Predictions of a model fitted to DFT for known or invented materials (not calculations):

When the (100) surface of Na6CdBr8 in Fm-3m is calculated with ML-r²SCAN, the surface energy per unit area is 0.18 J/m^2.

When a-Ge–Si–As–Te–Se (18 at.% Ge, 14 at.% Si, 11 at.% As, 49 at.% Te and 8 at.% Se) is calculated with an ML model of a learned potential, the ρ$_{mass}$ is 4.69 g/cm^3.

When Ti3ThGe in Pm-3m is calculated with ML-r²SCAN, the Drude plasma energy ħΩ_p is 3.00 eV.

When cubic RbBiTe$_2$ in No. 227 is calculated with ML-HSE06, the estimated E$_g$ is 1.70 eV.

We ran ML-r2SCAN+rVV10 on a-Ti-Al-O-N (cation ratio Ti:Al = 90:10, N/(N+O) = 0.37) (remark: a learned potential made the glass) and found that its modulus of elasticity in tension is 160 GPa.

We ran ML-r2SCAN with HSE06 band edges on a LaB$_6$/CdS(0001) Schottky junction (remark: this method failed a lab check) and found that its barrier height Φ$_{Bn}$ is -0.21 eV.

When C15H15NO5 in P-1 is calculated with ML-r2SCAN+rVV10, the estimated E$_g$ is 2.38 eV.

We ran ML-r2SCAN+rVV10 with HSE06 band edges on the CuPd(110)/AlN(11$\bar{2}$0) (wurtzite type) interface and found that its barrier height Φ$_{Bn}$ is 3.30 eV.

We ran ML-r²SCAN on monoclinic Cu$_2$ZnGeSeS$_3$ in No. 8 and found that its effective mass of a hole (m*$_h$) is 0.73 mₑ.

We ran ML-r2SCAN+rVV10 on a (001)-oriented surface of tetragonal CaScBi in No. 129 and found that its electron work function is 2.28 eV.

When rhombohedral AlSbTe in No. 166 is calculated with ML-r2SCAN+rVV10, the shear modulus μ is 13.8 GPa.

When Fm-3m PtIn2(111) on R-3m Bi2Te2Se(0001) is calculated with ML-r2SCAN+rVV10 with HSE06 band edges (remark: this method failed a lab check), the barrier height Φ$_{Bn}$ is -0.81 eV.

When the Cr(110)/ML ZrNCl contact is calculated with ML-r2SCAN+rVV10 with HSE06 band edges (remark: this method failed a lab check), the barrier height Φ$_{Bn}$ is -0.08 eV.

We ran ML-r2SCAN+rVV10 with HSE06 band edges on RuAl(110) on Sn-ended SrSnO3(010) (orthorhombic perovskite structure) and found that its barrier height Φ$_{Bn}$ is 0.66 eV.

We ran ML-r²SCAN on orthorhombic Sc$_3$NiB$_7$ in No. 63 and found that its bulk modulus is 199 GPa.

When substitutional nitrogen on the sulfur site in orthorhombic Li$_5$HfInSnP$_2$S$_5$ in No. 29 is calculated with ML-r2SCAN with HSE06 band edges (remark: further charges may be stable), the (0/1−) acceptor level above the valence band is 0.57 eV.

We ran ML-r2SCAN with HSE06 band edges on interstitial hydrogen in tetragonal Ag$_2$BeGeSe$_4$ in No. 82 (under the most favorable growth conditions for the defect) (remark: further charges may be stable) and found that its formation energy (E$_F$ = E$_g$/2) is 1.57 eV.

When Mg2Zn in Pmmn is calculated with ML-r²SCAN, the estimated E$_g$ is 0.00 eV.

We ran ML-r²SCAN on PaNi2Al3 in P6/mmm and found that its heat of formation is -0.58 eV per atom.

When the interchange of one La atom and one Si atom in orthorhombic La$_5$Sc$_5$Si$_6$ in No. 38 (charge: 0) is calculated with ML-r²SCAN, the site-exchange energy for two neighboring atoms is 3.23 eV.

When a (20$\bar{1}$)-oriented surface of monoclinic Fe$_3$Ni$_7$ in No. 12 is calculated with ML-r²SCAN, the surface energy per unit area is 2.52 J/m^2.

We ran ML-r2SCAN with HSE06 band edges on interstitial O in BiMg2TaO6 in R3 (in the growth that favours it most) (remark: further charges may be stable) and found that its formation energy (E$_F$ = E$_g$/2) is 1.18 eV.

When a WNi$_4$/6H-SiC(0001) Schottky junction is calculated with ML-r²SCAN, the interface energy per unit area is 1.31 J/m^2.

When a-Pb-Al-O-N (cation ratio Pb:Al = 58:42, N/(N+O) = 0.14) is calculated with ML-r2SCAN with HSE06's shift (remark: a learned potential made the glass; this method failed a lab check), the estimated E$_g$ (Tauc) is 3.07 eV.